Surrogate-model predictions

crystal, functional, remark, work of separation W_sep [J/m^2]
P6222 NbGe2(0001) on a P-3m1 HfS2(0001) substrate, surrogate r²SCAN+rVV10, this method failed a lab check: work of separation, 0.79
Pnma Cr3C2(001) on Pm-3m HoTl(100), surrogate r²SCAN+rVV10, -, 3.7
P6/mmm ZrB2(0001) on a R-3m Sb(0001) substrate, surrogate r²SCAN+rVV10, -, 2
R-3m NaScO2(0001) on P63mc ZnO(0001)B, surrogate r²SCAN+rVV10, -, 2.12
R-3m PdCoO2(01-12) on an I4/mmm La2BiO2(101) substrate, surrogate r²SCAN+rVV10, -, 1.55
I4/mmm In(101) on an I4/mmm Ba2HfS4(110) substrate, surrogate r²SCAN+rVV10, this method failed a lab check: work of separation, 0.49
Fd-3m Bi2Ir2O7(110) on a Fd-3m Ca2Nb2O7(110) substrate, surrogate r²SCAN+rVV10, this method failed a lab check: work of separation, 2.39
Ag(111) on top of B-terminated ReB2(0001), surrogate r²SCAN+rVV10, "this method has passed no lab check, and failed one on pairs that react", 1.72
Cmce Ga(111) on P6222 NbGe2(10-10), surrogate r²SCAN+rVV10, -, 2.32
P4/mmm FeNi(001) on a Pm-3m RbHgF3(100) substrate, surrogate r²SCAN+rVV10, this method failed a lab check: work of separation, 3.27
Pnma PtSi(100) on a Fm-3m GeTe(100) substrate, surrogate r²SCAN+rVV10, this method failed a lab check: work of separation, 1.34
I41/amd MoB(001) on a Fm-3m Rh(100) substrate, surrogate r²SCAN+rVV10, -, 5.25
Cmcm Y3Ge4(001) on a Fm-3m Ag(100) substrate, surrogate r²SCAN+rVV10, -, 1.63
Hf(0001) on GeO2(101) (rutile structure), surrogate r²SCAN+rVV10, this method failed a lab check: a work of adhesion's change between two substrates, 6.54
C2/m Hf2Te(001) on a Pmmn Ag3Sn(001) substrate, surrogate r²SCAN+rVV10, -, 1.13
Pt(111) on top of HfSi2(101), surrogate r²SCAN+rVV10, "this method has passed no lab check, and failed one on pairs that react", 4.28